formula & space group & theory & remark & result \\
\hline
BeZn$_{3}$Ga$_{4}$B$_{4}$O$_{16}$ & #15 & ML-r2SCAN & - & m$_{h}$* 4.3 m₀ \\
Zn2FeF6 & C2/m & ML-HSE06 & - & estimated electronic band gap 3.10 eV \\
Ta$_{3}$Ir$_{15}$Os$_{3}$Pt$_{15}$W$_{28}$ & #44 & ML-r2SCAN & - & ΔE$_{f}$ -0.33 eV per atom \\
TiGe$_{2}$ on AlAs (001) & - & ML-r2SCAN & - & areal energy density of the interface 1.05 J m⁻² \\
amorphous Si$_{0.83}$Y$_{0.17}$O$_{1.42}$N$_{0.33}$ & - & ML-r2SCAN & a learned potential made the glass & ΔE$_{f}$ -2.64 eV per atom \\
Y$_{2}$MgSc$_{6}$Pd$_{3}$ & #2 & ML-r2SCAN & - & orientation-averaged linear expansion coefficient α(300 K) 11.6 10⁻⁶/K \\
amorphous W$_{0.76}$Si$_{0.22}$Al$_{0.02}$O$_{1.61}$N$_{0.76}$ & - & ML-r2SCAN+rVV10 & a learned potential made the glass & density 6.47 g/cm3 \\
Ba$_{5}$PrCoHf$_{5}$O$_{18}$ & #146 & ML-HSE06 & 4f levels left out & estimated electronic band gap 4.38 eV \\